A fitted model's guesses for known or invented materials (not simulated directly).

Calculations on orthorhombic YPtZn₄ (Cmcm) with ML-r²SCAN yield a solar absorptance of an opaque sample of 28.2 %.

With ML-r²SCAN, we obtain for Ba2MgAg4La3 (P-4m2) a solar absorptance of an opaque sample of 38.5 %.

Calculations on tetragonal Sc₄Ag₃Ge (P4/mmm) with ML-r²SCAN yield a solar absorptance of an opaque sample of 46.2 %.

Calculations on trigonal Hf₄Mg₃Sc₂Rh₃C₃ (P3m1) with ML-r²SCAN yield a solar absorptance of an opaque sample of 45.6 %.